Within ML-r2SCAN meta-GGA, Pt2Si (space group C2/m) is found to have a width of the hyperbolic frequency range of 0.000 eV.
La$_{14}$ScNi (space group #123) was studied in ML-r2SCAN meta-GGA, where its width of the hyperbolic frequency range equals 0.000 eV.
Ir$_2$Pt$_2$Zn (space group #166) was studied in ML-r2SCAN meta-GGA, where its width of the hyperbolic frequency range equals 0.000 eV.
Within ML-r2SCAN meta-GGA, Sr2InAl7 (space group P-4m2) is found to have a width of the hyperbolic frequency range of 0.220 eV.